Within ML-HSE06 on a learned potential's paths, Cd migration by the vacancy mechanism in CdYPSe [R3m] (charge: 2, path: the easiest) is found to have a barrier height for migration of 0.81 eV. Migration of the Ir vacancy in Ir1 Ta1 [No. 12] (path: the easiest) was studied in ML-r2SCAN on a learned potential's paths, where its barrier height for migration equals 2.22 eV. Within ML-r2SCAN on a learned potential's paths, Al migration by the vacancy mechanism in AlN [F-43m] (charge: 3, path: the easiest) is found to have a barrier height for migration of 2.34 eV. Migration of the Ca vacancy in Bi2 Ca1 O6 Ru1 [No. 5] (ion charge: 2, path: the easiest) was studied in ML-HSE06 on a learned potential's paths, where its barrier height for migration equals 1.51 eV. Diffusion of interstitial Na in NaC6O3BrH2F2 [No. 2] (ion charge: 1, path: the easiest) was studied in ML-r2SCAN+rVV10 on a learned potential's paths, where its barrier height for migration equals 0.43 eV. Within ML-r2SCAN+rVV10 on a learned potential's paths, migration of the In vacancy in In5 K1 Se8 [No. 12] (ion charge: 3, path: the easiest) is found to have a barrier height for migration of 0.82 eV. Within ML-r2SCAN on a learned potential's paths, migration of the Ti vacancy in Rh1 Ti2 [No. 139] (path: the easiest) is found to have a barrier height for migration of 0.95 eV. Migration of the O vacancy in platinum dioxide (PtO2) [No. 205] (ion charge: 2, path: the easiest) was studied in ML-r2SCAN on a learned potential's paths, where its barrier height for migration equals 2.57 eV.